Surrogate-model predictions for real and hypothetical materials (not first-principles results)

[ML-r2SCAN meta-GGA] amorphous (SiO2)0.762(MgO)0.18(Ta2O5)0.058 (remark: a learned potential made the glass): energy of formation = -2.91 eV per atom
[ML-r2SCAN+D3] amorphous Si5As21Te18Se56 (at.%) (remark: a learned potential made the glass): energy of formation = -0.04 eV per atom
[ML-r2SCAN+D3] amorphous Ge14Si13Sb17Se56 (at.%) (remark: a learned potential made the glass): energy of formation = -0.22 eV per atom
[ML-r2SCAN+D3] amorphous Ge28As7S65 (at.%) (remark: a learned potential made the glass): energy of formation = -0.24 eV per atom
[ML-r2SCAN meta-GGA] amorphous Si0.93Ti0.07O1.687N0.209 (remark: a learned potential made the glass): energy of formation = -2.68 eV per atom
[ML-r2SCAN meta-GGA] amorphous Si0.72La0.15Ti0.13O1.4N0.35 (remark: a learned potential made the glass): energy of formation = -2.64 eV per atom
[ML-r2SCAN+D3] amorphous Si47As38S15 (remark: a learned potential made the glass): energy of formation = -0.22 eV per atom
[ML-r2SCAN meta-GGA] amorphous (SiO2)0.883(La2O3)0.117 (remark: a learned potential made the glass): energy of formation = -3.09 eV per atom
[ML-r2SCAN+D3] amorphous Ge19Si6Sb27Te37S11 (at.%) (remark: a learned potential made the glass): energy of formation = -0.01 eV per atom
[ML-r2SCAN meta-GGA] amorphous La0.8Y0.2O0.982N0.345 (remark: a learned potential made the glass): energy of formation = -2.56 eV per atom
[ML-r2SCAN+D3] amorphous Ge18As18Te55S9 (at.%) (remark: a learned potential made the glass): energy of formation = 0.05 eV per atom
[ML-r2SCAN meta-GGA] amorphous Si0.76Al0.14Sc0.1O1.209N0.447 (remark: a learned potential made the glass): energy of formation = -2.43 eV per atom